Surrogate-model predictions

According to ML-predicted HSE06, Hf on Al's site next to interstitial Fe in θ-Al2O3 has a complex binding energy, Hf_Al(+1) + Fe_i(+2) → Hf_Al–Fe_i(+3) of -1.06 eV.